Values estimated by a neural network for real and hypothetical materials.

ML-DFT-r2SCAN predicts that Pt₅Sc₂B₂As (C2/m, no. 12) has an interband ε2 (3 eV) of 16.1.
ML-r2SCAN shifted to the HSE06 gap predicts that FrYSe₂O₈ (P-3, no. 147) has an onset of direct absorption at 10 per μm of 7.15 eV.